Within ML-r2SCAN+rVV10 and HSE06, orthorhombic Br6GdLiRb2 (Ccce) is found to have an ε_inf of 2.95.
P2/c InNbO4(010) on R-3m PtCoO2(01-12) was studied in ML-r2SCAN+rVV10 (remark: this method failed a lab check), where its ideal work of separation (W_sep) equals 1.57 J m⁻².